Surrogate-model predictions

Be on Si's site next to S on O's site in α-quartz SiO2 was studied in ML-predicted HSE06, where its binding energy (attraction positive) for Be_Si(+1) + S_O(+1) → Be_Si–S_O(+2) equals 6.13 eV. Within ML-predicted HSE06, substitutional Hf on the Ga site in the first coordination shell of interstitial Cr in β-Ga2O3 is found to have a reaction energy gain for Hf_Ga(+1) + Cr_i(+1) → Hf_Ga–Cr_i(+2) of -0.42 eV. The first-neighbour pair formed by the Si-on-Y substitution and Co at an interstitial site in bixbyite Y2O3 was studied in ML-estimated HSE06, where its binding energy of the complex formed via Si_Y(+1) + Co_i(+2) → Si_Y–Co_i(+3) equals 0.41 eV. A single Li interstitial in the first coordination shell of one Cl atom in place of a host Ge atom in Ge-I was studied in ML-predicted HSE06, where its neutral-state association energy equals 1.01 eV. The N interstitial with the Be interstitial as its nearest neighbour in wurtzite GaN (P63mc) was studied in ML-HSE06, where its binding energy at E_F = the conduction band's bottom equals 2.66 eV. Within estimated HSE06, a fluorine interstitial beside an aluminum atom occupying a carbon site in diamond is found to have a binding energy (positive if they attract) (Al_C(0) + F_i(-1) → Al_C–F_i(-1)) of 1.35 eV. Within ML-HSE06, B on Si's site next to interstitial Mn in β-Si3N4 is found to have a neutral binding energy of 3.8 eV. Within surrogate HSE06, an extra N atom between lattice sites paired with substitutional Na on the Hf site at nearest-neighbour distance in monoclinic HfO2 is found to have a stabilization energy of the pair in Na_Hf(-3) + N_i(+2) → Na_Hf–N_i(-1) of 2.66 eV. Within ML-HSE06, the Ga_Hf substitutional defect directly beside the K_Zr substitutional defect in HfZrO4 (Pc) (an ordered alloy) is found to have a charge-conserving binding energy for Ga_Hf(-1) + K_Zr(+1) → Ga_Hf–K_Zr(0) of 1.48 eV. The Ca_In-P_O complex in bixbyite In2O3 (Ia-3) was studied in ML-estimated HSE06, where its neutral-state association energy equals 2.14 eV. A Cl atom occupying an O site paired with a F_O substitution in rock-salt MgO was studied in ML-HSE06, where its binding energy for all-neutral constituents equals 0.47 eV. Within estimated HSE06, beryllium at a molybdenum site paired with the sulfur vacancy in 2H-MoS2 (P63/mmc) is found to have a neutral-state association energy of 1.69 eV.